| compound | space group | theory | result |
|---|---|---|---|
| Ti4Ge2BiAs2 | Fmm2 | ML-r2SCAN meta-GGA | Poisson ratio 0.263 |
| ScMgZn3 | Cmcm | ML-r2SCAN meta-GGA | volume 17.4 Å³ per atom |